Machine-learning estimates, not calculations

We ran ML-estimated HSE06 on substitutional Mn on the Zn sublattice next to a N_i interstitial in wurtzite ZnO (space group P63mc) and found that its association energy for Mn_Zn(+1) + N_i(+1) → Mn_Zn–N_i(+2) is 0.26 eV.